# Values estimated by a neural network for known or invented materials

formula, space group, functional, ε_elec from r2SCAN
Be1 Ca4 O5, "C2/m, No. 12", ML-r²SCAN, 3.4
C8H15NO6, "P2_1, No. 4", ML-r²SCAN, 2.4